Estimates, from a fitted model

# ML-estimated direct gap [eV]; ML-estimated formation enthalpy per atom [eV per atom]; ML-estimated band gap E_g [eV]
SrBe2P2, 2.0, -0.85, 1.65
PrEuAgS3, 1.8, -1.86, 1.84
TaPO, 1.3, -1.78, 1.00
Os0.95Ir0.05Sb2, 0.76, -0.11, 0.30
Mg4Sc6Se2O17, 5.7, -3.07, 4.91
Pd0.05Te0.95, 0.47, -0.01, 0.29
monoclinic Ge3P3Ir (space group Cm), 1.6, -0.44, 1.28
SrErCsSe3, 3.3, -2.08, 3.04
CsLa2Br7 (space group Pnma), 5.1, -2.32, 5.37
ScAgBi2Se3S2, 1.1, -0.76, 0.68
MoC9S5H5, 1.6, 0.09, 1.73
GeS0.84Se0.16, 1.5, -0.33, 1.46
orthorhombic ZnHg2Se3 (space group Cmc2_1), 0.70, -0.43, 0.60
TiS5, 1.6, -0.75, 0.98
Ca2Ce0.03Eu0.97I7, 2.4, -1.72, 2.76
Se0.05Zr0.95IrSb, 1.8, -1.01, 1.85
Ba3PN, 1.2, -0.96, 1.10
Ba2Eu4Pt2Au2O15, 1.6, -2.16, 1.80
InAg3S3 (space group P212121), 1.6, -0.36, 1.54
NaTb2EuS4O9, 2.4, -2.46, 2.45
Al2Tl2SeS3, 2.3, -0.97, 2.54
Re3S7Br7, 1.7, -0.44, 1.44
Co3Ag6Ge3H4S14, 2.2, -0.35, 2.19
Cs2DyHCl6, 6.8, -2.23, 6.69
ZnAl0.3Y1.7O4, 5.1, -3.28, 4.80
K2PdN2, 1.9, -0.20, 1.14
LaSeI, 2.9, -2.06, 2.93
monoclinic NiP3Si3 (space group Cm), 1.3, -0.35, 1.08
SiCo6F8, 3.3, -1.97, 3.27
Zn3Te2Cl2, 3.1, -0.94, 2.80
orthorhombic In0.5Sb1.5S3 (space group Pnma), 1.9, -0.38, 1.63
Ge0.0092Si0.0368Te0.945In0.009, 0.64, -0.01, 0.47